Machine-learning estimates, not calculations

ZrSi(010) [Cmcm] covered by TaAs₂(201̄) [C2/m] / ML-estimated r2SCAN+rVV10 / ideal work of separation: 1.94 J/m²
HoTe(100) [Fm3̄m] covered by BaAg₂(112) [Imma] / ML-estimated r2SCAN+rVV10 / ideal work of separation: 1.11 J/m²
Ga₂O₃(100) [C2/m] covered by CuAu₃(110) [Pm3̄m] / ML-estimated r2SCAN+rVV10 (remark: this method failed a lab check: work of separation) / ideal work of separation: 0.91 J/m²
MgTe(101̄0) [P6₃mc] covered by Nb₅Te₄(110) [I4/m] / ML-estimated r2SCAN+rVV10 (remark: this method failed a lab check: work of separation) / ideal work of separation: 0.59 J/m²
Fm-3m YSe(100) on Fm-3m LiI(100) / ML-estimated r2SCAN+rVV10 (remark: this method failed a lab check: work of separation) / ideal work of separation: 0.78 J/m²
Au(001)/CdF₂(111) stack / ML-estimated r2SCAN+rVV10 (remark: this method failed a lab check: a work of adhesion's change between two substrates) / ideal work of separation: 0.63 J/m²
Cu₂SiSe₃(010) [Cc] covered by Mg₂Si(110) [Fm3̄m] / ML-estimated r2SCAN+rVV10 / ideal work of separation: 1.06 J/m²
Pm-3m TiRu(110) on I4/mcm CuAl2(211) / ML-estimated r2SCAN+rVV10 / ideal work of separation: 3.85 J/m²
Ibam Ti6Ge5(010) on Pnma CaTiO3(100) / ML-estimated r2SCAN+rVV10 (remark: this method failed a lab check: work of separation) / ideal work of separation: 1.92 J/m²
Y₂Ti₂O₇(110) [Fd3̄m] covered by Fe₃Al₂Si₄(010) [Cmcm] / ML-estimated r2SCAN+rVV10 (remark: this method failed a lab check: work of separation) / ideal work of separation: 1.9 J/m²
GaN(0001)A [P6₃mc] covered by CuAu(001) [P4/mmm] / ML-estimated r2SCAN+rVV10 (remark: this method failed a lab check: work of separation) / ideal work of separation: 2.78 J/m²
P-3m1 Ag2F(01-11) on Imma Zn2SnO4(101) [spinel (111)] / ML-estimated r2SCAN+rVV10 (remark: this method failed a lab check: work of separation) / ideal work of separation: 1.19 J/m²